{"formula": "La2Sn5/GaN(000-1)", "xc": "ML-r²SCAN with HSE06 band edges", "remark": "this method failed a lab check", "barrier height ΦBn [eV]": 1.23}
{"formula": "TaRu/InGaAs2(001)", "xc": "ML-r²SCAN with HSE06 band edges", "remark": "this method failed a lab check", "barrier height ΦBn [eV]": -0.04}
{"formula": "Ni3Sb/CdTe(001)", "xc": "ML-r²SCAN with HSE06 band edges", "remark": "this method failed a lab check", "barrier height ΦBn [eV]": 0.40}
{"formula": "Y2C on ZnSe(001)", "xc": "ML-r²SCAN with HSE06 band edges", "remark": "this method failed a lab check", "barrier height ΦBn [eV]": 0.32}